# Machine-learning estimates for real and hypothetical materials (not first-principles results)

ML-hybrid DFT (HSE06) gives triclinic Rb₃Sn₃Mo₂P₃S₁₇ (P1̄, no. 2) a predicted band gap Eg of 2.19 eV.

ML-hybrid DFT (HSE06) predicts that trigonal ThB₂O₅ (P3₁21, no. 152) has a predicted band gap Eg of 6.73 eV.